Estimates, from a fitted model

For each compound: ML-estimated band gap [electron volts]; ML-estimated static relative permittivity; ML-estimated melting point [K]
Rb<sub>2</sub>LiScI<sub>6</sub> 2.95, 7.8, 837
Ce<sub>2</sub>Ge<sub>2</sub>Te<sub>2</sub>S<sub>3</sub> 1.05, 24, 1357
AgIn<sub>0.04</sub>Al<sub>2.96</sub>As<sub>2</sub>Se<sub>2</sub> 2.14, 9, 1484
SmH<sub>5</sub>S<sub>2</sub>O<sub>8</sub> 6.65, 7.0, 631
BaFe<sub>4</sub>Ti<sub>4</sub>O<sub>15</sub> (#165) 2.04, 41, 1644
SiH<sub>6</sub>BF<sub>4</sub>N<sub>3</sub> 7.19, 4.3, 491
BiS<sub>1.4</sub>Se<sub>0.6</sub> 0.88, 61, 917
CuIn<sub>0.5</sub>Al<sub>0.5</sub>S<sub>2</sub> 2.27, 9, 1434
Tl2Sn0.5Si0.5As2Se6 1.29, 29, 668
Te<sub>0.7</sub>W<sub>0.3</sub>O<sub>2</sub> 3.13, 31, 1068
Sb2Te2.9Se0.1 0.30, 200, 845
ZrCo<sub>0.5</sub>Ni<sub>0.5</sub>Bi (#216) 0.32, 27, 1560
ScSF 3.08, 14, 1798
Dy<sub>2</sub>Se<sub>3</sub> 1.82, 18, 1923
K<sub>2</sub>V<sub>4</sub>O<sub>11</sub> 1.93, 13, 1031
RbAu2Cl3 3.37, 6.9, 510
Na<sub>0.55</sub>Ag<sub>0.45</sub>AlSe<sub>2</sub> 2.80, 8.0, 1100
O<sub>0.97</sub>Sn<sub>0.03</sub> (#227) 3.04, 4.9, 281
BaAlTe<sub>3</sub> (#19) 1.63, 13, 1206
Gd<sub>2</sub>MnSn<sub>2</sub>S<sub>6</sub>O (#113) 1.90, 17, 1366
Ba<sub>0.97</sub>Ag<sub>0.03</sub>Se 3.43, 12, 1977
K0.4Rb0.6ErTe2 2.29, 11, 1532
CrAsO 0.72, 18, 1419
As<sub>2</sub>Se<sub>5</sub> 1.80, 12, 512
Mg<sub>0.15</sub>B<sub>0.85</sub> 1.67, 16, 2106
Pb<sub>0.38</sub>Zn<sub>0.02</sub>Ba<sub>0.3</sub>Sr<sub>0.3</sub>MoO<sub>4</sub> 3.49, 14, 1458
Cs<sub>2</sub>Zn<sub>0.2</sub>Hg<sub>0.8</sub>Se<sub>2</sub> 2.73, 8, 893
Fe0.6Eu0.4VO4 2.13, 14, 1529
Cu<sub>5.6</sub>Zn<sub>1.4</sub>GeSe<sub>5</sub>I 1.56, 10, 1131
BaAsSeS<sub>2</sub> 2.15, 11, 1019
ordered CdSiAs<sub>1.5</sub>P<sub>0.5</sub> 1.82, 13, 1147
LaV<sub>0.95</sub>P<sub>0.05</sub>O<sub>3</sub> 1.05, 21, 2376